Neural-network predictions for known or invented materials.

CaMgAu2Ga in I-4m2; ML-r2SCAN; stiffness matrix element C33 99 GPa
Sr₃YMn₈ in #160; ML-r2SCAN; stiffness matrix element C33 82 GPa
La₄Ge₂S₉ in #60; ML-r2SCAN; stiffness matrix element C33 105 GPa
Ti3O2S4 in P3m1; ML-r2SCAN+rVV10; stiffness matrix element C33 39 GPa